Task: estimate the ML-HSE06 with spin–orbit coupling result for the Al₀.₈₇₅In₀.₁₂₅As/InP heterojunction on a (001) Al₀.₃₇₅Ga₀.₆₂₅As substrate (remark: this method failed a lab check).
Answer: band offset VBM(In₀.₁₂₅Al₀.₈₇₅As) − VBM(InP) -0.11 eV

Q: What does ML-DFT (r2SCAN) give for InPtYb (P-62m)?
A: The shear modulus μ is 31.6 GPa.

Task: estimate the ML-hybrid DFT (HSE06) result for InYNaPN₄ (P-1).
Answer: electronic contribution to the dielectric constant 4.90

Q: What does ML-r²SCAN with HSE06 band edges give for the Siᵢ defect in InAl₃Na₂Si₂O₁₁ (Pbam) (at the allowed chemical potentials that minimize its formation energy) (remark: further charges may be stable)?
A: The formation energy for EF in the middle of the band gap is 5.41 eV.

Q: What does an ML model of a dielectric-dependent hybrid with spin–orbit coupling give for β-Al0.5In0.25Ga1.25O3/β-Al0.75Ga1.25O3 on β-In0.25Ga1.75O3(010) (remark: this method failed a lab check)?
A: The band offset VBM(β-Al₀.₅In₀.₂₅Ga₁.₂₅O₃) − VBM(β-Al₀.₇₅Ga₁.₂₅O₃) is 0.06 eV.

Task: estimate the ML-r²SCAN+rVV10 result for 2L-AcAgP₂Se₆ (remark: this method failed a lab check).
Answer: work of adhesion (Wad) 0.264 J/m^2

Q: What does ML-DFT (r2SCAN) give for amorphous Ta₂O₅-ZnO-SiO₂-In₂O₃ (molar ratio 32:34:29.9:4.1) (remark: a learned potential made the glass)?
A: The static dielectric constant is 13.1.

Q: What does an ML model of the study of adsorption in HSE06+D4 (starting from r²SCAN's structures) give for the SnIr(110) surface (Pmmm)?
A: The N adsorption energy (HSE06+D4) is 0.65 eV.

Q: What does ML-DFT (r2SCAN) give for the Ge(110)/ZrRh₃ interface?
A: The interfacial energy is -0.04 J/m^2.

Task: estimate the ML-HSEsol result for Hg₁₁SrCs₁₂As₁₂Se₃₆ (Cm).
Answer: predicted VBM–CBM gap 2.05 eV

Q: What does ML-DFT (r2SCAN) give for Ru₂LaLiP₂ (Pm)?
A: The ρ(300 K) is 59 uOhm cm.

Q: What does ML-r²SCAN+rVV10 give for the Nb₂CS₂/1L SnO contact?
A: The unrelaxed W_sep is 0.27 J/m^2.